Compound & Symmetry & Case & Functional & Remark & Result \\
\hline
BaScZn3Rh3Se & P-3m1 & - & ML-r²SCAN & - & bulk modulus B 82 GPa \\
Cu$_{2}$I$_{2}$O$_{5}$Te$_{2}$ & P$\bar{4}$ & (001) slab, from the bulk band edges & ML-HSE06 & - & ionization energy 6.78 eV \\
Cu$_{2}$GaHf$_{3}$Sc$_{3}$ & P$\bar{6}$2m & - & ML-r²SCAN & - & formation energy per atom -0.23 eV/atom \\
HfSiS contact to InSe monolayer & - & - & ML-r2SCAN+rVV10 with HSE06 band edges & this method failed a lab check & E$_{c}$ − E$_{F}$ at the interface 0.63 eV \\
amorphous Ti$_{0.8}$Be$_{0.2}$O$_{1.1}$N$_{0.47}$/GaN stack & - & - & ML-r2SCAN with hybrid band edges & a learned potential made the glass; this method failed a lab check & electron barrier height 0.17 eV \\
LiMnCu9S10 & F222 & - & ML-r²SCAN & - & formation energy per atom -0.46 eV/atom \\
ordered YAgSe$_{1.5}$S$_{0.5}$ & Cm & - & ML-r²SCAN & - & static dielectric constant 17.5 \\
In$_{0.125}$Al$_{0.0625}$Ga$_{0.8125}$Sb/Al$_{0.3125}$Ga$_{0.6875}$As$_{0.8125}$Sb$_{0.1875}$, (001) orientation, at the in-plane lattice constant of GaSb & - & - & ML-HSE06+SOC & this method failed a lab check & VBM of the first layer relative to the second layer 0.31 eV \\
Cu$_{3}$F$_{22}$Na$_{3}$NiRb$_{6}$Sn & Fm$\bar{3}$m & - & ML-r2SCAN+U & - & effective mass of holes 7.8 m_e \\
Cs$_{3}$HfNNi$_{5}$Sb$_{4}$ & P3m1 & - & ML-r²SCAN & - & plasma frequency 2.92 eV \\
AsBrO$_{2}$Pb & P2$_{1}$2$_{1}$2$_{1}$ & - & ML-r²SCAN & - & effective mass of holes 3.07 m_e \\
Pd(111)–Hf-terminated orthorhombic perovskite-structured SrHfO$_{3}$(101) interface & - & - & ML-r2SCAN+rVV10 & this method failed a lab check & separation work 1.49 J/m² \\
NH4TiOF3 & Pma2 & - & ML-r2SCAN+rVV10 & - & CBM effective mass 5.0 m_e \\
In$_{3}$N$_{9}$SSi$_{3}$Sn$_{2}$ & Cc & - & ML-r2SCAN+rVV10 & - & effective mass of holes 2.17 m_e \\
ZrSi$_{2}$(001) [Cmcm]/LaOF(101) [P4/nmm] interface & - & - & ML-r2SCAN+rVV10 with HSE06 band edges & this method failed a lab check & E$_{c}$ − E$_{F}$ at the interface 2.76 eV \\
As$_{5}$SSr$_{8}$ & I$\bar{4}$ & - & ML-r2SCAN+rVV10 & - & bulk modulus B 42.3 GPa \\